Estimated by a model fitted to DFT

monoclinic HfO2, Hf–Zr defect pair (Hf_O–Zr_Hf) by ML-predicted HSE06 hybrid DFT => pair binding energy for (Hf_O-Zr_Hf)⁺⁶ from Hf_O⁺⁶ + Zr_Hf⁰ (isolated defects minus complex) 0.2 eV
Si, F–Cu defect pair (F_Si–Cu_i) by ML-HSE06 hybrid DFT => pair binding energy for (F_Si-Cu_i)⁺¹ from F_Si⁰ + Cu_i⁺¹ (isolated defects minus complex) 1.14 eV
theta-Al2O3 (space group C2/m), Ga–Ti defect pair (Ga_Al–Ti_Al) by ML-predicted HSE06 hybrid DFT => pair binding energy for (Ga_Al-Ti_Al)⁰ from Ga_Al⁰ + Ti_Al⁰ (isolated defects minus complex) 0 eV
4H-SiC, O–Y defect pair (O_C–Y_C) by ML-HSE06 hybrid DFT => pair binding energy for (O_C-Y_C)⁺¹ from O_C⁺² + Y_C⁻¹ (isolated defects minus complex) 2.04 eV